ML-r2SCAN+rVV10 predicts that SrCd2As2 in P63/mmc (remark: without LO-TO splitting) has a highest-frequency Γ mode without LO–TO splitting of 186 1/cm.

an ML model of a dielectric-dependent hybrid + SOC gives KNbO$_3$/Sr$_{0.5}$Pb$_{0.5}$ZrO$_3$, strained to AgNbO$_3$ (001) (remark: this method failed a lab check) a band offset CBM(Sr$_{0.5}$Pb$_{0.5}$ZrO$_3$) − CBM(KNbO$_3$) of 2.19 eV.

ML-r2SCAN+rVV10 gives 1L-arsenene in contact with W(100) an unrelaxed separation energy per unit area of 5.23 J/m^2.

ML-DFT-HSE06 predicts that a tetragonal Be$_2$OS(101) slab in P4/nmm, No. 129 (from the bulk band edges) has an IP of 7.18 eV.

ML-DFT-r2SCAN gives a largely disordered La$_3$Ir gate on a-Al$_2$O$_3$ (remark: a learned potential made the glass) an unrelaxed interfacial separation energy per unit area of 3.47 J/m^2.

ML-DFT-r2SCAN gives Sc5SbSe4 in Immm an intrinsic resistivity at 300 K of 50 μΩ·cm.

ML-r2SCAN+rVV10 gives an orthorhombic Ba$_3$UN$_4$(101) slab in Fmm2, No. 42 a surface energy of 0.73 J/m^2.

ML-RPBE predicts that a rhombohedral AuSn$_2$P(10-11) slab in R-3m, No. 166 has an adsorption energy of atomic hydrogen at the GGA-RPBE level of 0.16 eV.

ML-DFT-r2SCAN predicts that an orthorhombic GaP$_5$(010) slab in Pmc2$_1$, No. 26 (from the bulk band edges) has an IP of 5.14 eV.

ML-DFT-r2SCAN gives amorphous In40Ge32Si28 oxide (remark: a learned potential made the glass) a static relative permittivity of 9.3.

ML-r2SCAN+rVV10 with HSE06 band edges gives the orthorhombic Rb$_2$Se$_3$(010)/rhombohedral MoS$_2$(0001) interface a band offset VBM(Rb$_2$Se$_3$) − VBM(MoS$_2$) of 0.51 eV.

ML-DFT-r2SCAN predicts that a neutral O vacancy in Ba3In(CO3)F7 in Cmcm (O-rich) has an E$_f$ of 3.89 eV.

ML-DFT-r2SCAN predicts that orthorhombic Na$_2$MgBeB$_2$Se$_6$ in Amm2, No. 38 has a shear modulus of elasticity of 12.4 GPa.

ML-r2SCAN with HSE06 band edges predicts that a substitutional Ti impurity at the Sb site in tetragonal zinc antimonate (ZnSb$_2$O$_6$) in P4$_2$/mnm, No. 136 (defect formation energy minimized over growth conditions) (remark: further charges may be stable) has an E$_{form}$ (E$_F$ at midgap) of 1.75 eV.

ML-DFT-r2SCAN gives monoclinic ordered FeTe$_{1.5}$S$_{0.5}$ in Pm, No. 6 a bulk modulus of 45.1 GPa.

ML-DFT-r2SCAN predicts that a cubic Sc$_2$Mn$_2$O$_7$(211) slab in Fd-3m, No. 227 has an IP of 5.66 eV.

ML-DFT-r2SCAN predicts that Ti3Ni on amorphous Al2O3 (remark: a learned potential made the glass; this method failed a lab check) has an effective gate work function φ$_m$,eff of 3.73 eV.

ML-DD-r2SCANH with spin-orbit coupling predicts that monoclinic Ag$_2$S$_2$O$_5$ in Cm, No. 8 has an estimated VBM–CBM gap of 4.50 eV.

ML-r2SCAN+rVV10 gives amorphous Al69Hf25Zr6 oxide (remark: a learned potential made the glass) a ρ of 5.30 g/cm3.

ML-r2SCAN+rVV10 with HSE06 band edges gives the zinc-blende AlSb(110)/tetragonal CuInS$_2$(101) interface a band offset VBM(AlSb) − VBM(CuInS$_2$) of 0.44 eV.

ML-r2SCAN+rVV10 gives tetragonal NbAs(001) on an orthorhombic InI(010) substrate (remark: this method failed a lab check) a work of separation (WoS) of 1.78 J/m^2.

ML-DFT-r2SCAN gives rhombohedral V$_8$Ga$_5$Ni$_4$S$_{27}$ in R-3, No. 148 an estimated VBM–CBM gap of 0.00 eV.

ML-r2SCAN+rVV10 with HSE06 band edges gives a cubic TiW(110) [bcc (110)] contact on half-Heusler LiZnP(110) (remark: this method failed a lab check) an n-type Schottky barrier of 0.53 eV.

ML-DFT-r2SCAN predicts that monoclinic Ti$_6$TeSe$_2$ in P2$_1$/c, No. 14 has an intrinsic resistivity at 300 K of 205 μΩ·cm.

an ML model of a dielectric-dependent hybrid + SOC predicts that Ca$_{0.5}$Pb$_{0.5}$Zr$_{0.5}$Hf$_{0.5}$O$_3$/KTaO$_3$, strained to GdScO$_3$ (001) (remark: this method failed a lab check) has a band offset VBM(Ca$_{0.5}$Pb$_{0.5}$Zr$_{0.5}$Hf$_{0.5}$O$_3$) − VBM(KTaO$_3$) of 1.19 eV.

ML-r2SCAN+U and HSE06 predicts that Li9Mn8Sb3O22 in P21/c has an electronic part of the relative permittivity (ε$_{el}$) of 4.01.

ML-r2SCAN+rVV10 predicts that rhombohedral Bi$_2$Sb$_2$Te$_3$Se$_3$ in R3m, No. 160 (remark: without LO-TO splitting) has a highest-frequency Γ mode without LO–TO splitting of 182 1/cm.

ML-DFT-r2SCAN gives a MoSi$_2$/AlGaAs$_2$(001) Schottky contact an energy per unit interface area of 2.03 J/m^2.

ML-DFT-r2SCAN predicts that ErAgSbSeO3F7 in P21/c (temperature: 300) has a directionally averaged lattice thermal conductivity κ$_l$ at 300 K for a monoisotopic composition (Peierls–Boltzmann equation, r2SCAN) of 0.73 W/mK.

ML-DFT-r2SCAN predicts that Li2SrSnSe4 in I-42m (remark: without LO-TO splitting) has a highest-frequency Γ mode without LO–TO splitting of 322 1/cm.

ML-DFT-r2SCAN gives a Re$_3$In gate on a-ZrO$_2$ (remark: a learned potential made the glass; this method failed a lab check) an effective gate work function φ$_m$,eff of 4.18 eV.

ML-r2SCAN+rVV10 with HSE06 band edges gives the tetragonal PdSe(110)/orthorhombic Ca$_2$Si(011) interface a band offset VBM(PdSe) − VBM(Ca$_2$Si) of -0.73 eV.